Estimates from a network trained on simulations for real and hypothetical materials:

ML-r2SCAN meta-GGA predicts that largely disordered La3Cu on amorphous HfO2 with 4.5 O/nm² between them (remark: a learned potential made the glass; this method failed a lab check) has an eWF of 3.3 eV.
ML-r2SCAN+rVV10 predicts that P-3m1 La2O3(0001) on Pnma CaZrO3(001) (remark: this method failed a lab check) has a work of separation of 1.8 J/m^2.
ML-r2SCAN+rVV10 predicts that the interface between Pt3Sn(111) and rutile-type TiO2(100) (remark: this method failed a lab check) has a work of separation of 0.5 J/m^2.
ML-r2SCAN+rVV10 predicts that a film of NaTlO2(10-14) on ZnSe(110) (remark: this method failed a lab check) has a work of separation of 0.6 J/m^2.
ML-r2SCAN with HSE06 band edges gives Pb on ZnO(0001) (remark: this method failed a lab check) an E_c − E_F at the interface of -0.4 eV.
an ML model of the study of a defect (r2SCAN, against HSE06's band edges) gives a substitutional nitrogen atom in S (space group P21/c, monoclinic) (remark: further charges may be stable) a defect formation enthalpy at mid-gap E_F under the growth conditions most favourable to the defect of 2.6 eV.
ML-HSE06 hybrid DFT predicts that a chromium-for-francium substitution in FrK2As (space group P-3m1, trigonal) (remark: further charges may be stable) has a donor level (+/0) above E_v of 0.5 eV.
ML-r2SCAN meta-GGA predicts that VNiPt2 (space group I422, tetragonal) has a bulk modulus B of 248 GPa.
ML-r2SCAN+rVV10 gives a Cs3KSc2F10(1 0 0) slab (space group I41md, tetragonal) an ionization potential of 7.2 eV.
ML-HSE06 hybrid DFT gives KPb2LaSe4 (space group I4/mmm, tetragonal) a predicted band gap E_g of 1.3 eV.
ML-r2SCAN meta-GGA predicts that a CsGaSBr2(0 1 1) slab (space group Pnma, orthorhombic) has a surface energy σ of 0.1 J/m^2.
ML-r2SCAN meta-GGA predicts that SrNb2Ir2 (space group I4/mmm) has a Drude plasma energy ħΩ_p of 3.8 eV.
ML-r2SCAN, quasi-harmonic to first order gives Ba2Cu3Si (space group P6/mmm, hexagonal) an α_V/3 at room temperature (r2SCAN) of 16 10⁻⁶/K.
ML-r2SCAN meta-GGA gives Pt3Bi on top of a-ZrO2 (remark: a learned potential made the glass; this method failed a lab check) an eWF of 4.6 eV.
ML-r2SCAN meta-GGA predicts that a MoIr3 contact on BeTe(001) has an interfacial energy γ of 1.6 J/m^2.
ML-r2SCAN meta-GGA predicts that NaLiLa3Al3CO12 (space group P-1, triclinic) has a m_e* of 2.1 m_e.
ML-r2SCAN meta-GGA gives a dilute Pt dopant in Mg (space group P63/mmc, hexagonal) an enthalpy of solution from the pure element of -1.7 eV.
ML-HSE06 with spin–orbit coupling predicts that InxGa1−xAs (x = 0.4375)/AlAs1−xSbx (x = 0.5625) grown on AlAs0.5P0.5(001) (remark: this method failed a lab check) has a CBM of AlAs0.4375Sb0.5625 relative to In0.4375Ga0.5625As of 0.2 eV.
ML-r2SCAN meta-GGA predicts that a Ca12CrV7O32(30-31) slab (space group P63/m, hexagonal) (from the bulk band edges) has an ionization potential of 5.9 eV.
ML-HSE06 with spin–orbit coupling predicts that InP/Al0.0625Ga0.9375P0.9375Sb0.0625 grown on InP(001) (remark: this method failed a lab check) has a CBM of Al0.0625Ga0.9375P0.9375Sb0.0625 relative to InP of 0.0 eV.
ML-r2SCAN+U gives Ni2AlSbO6 (space group R3, rhombohedral) a m_e* of 0.4 m_e.
ML-r2SCAN meta-GGA predicts that a Ca7Ta8O27(01-15) slab (space group R3m, rhombohedral) has an ionization potential of 5.9 eV.
ML-r2SCAN+rVV10 gives CsRbHo2Zn2Te6 (space group Fdd2) a m_e* of 0.5 m_e.
ML-r2SCAN+D4 predicts that the (001) surface of Y3SbSe6 (space group P21/m) has an ionization potential of 5.6 eV.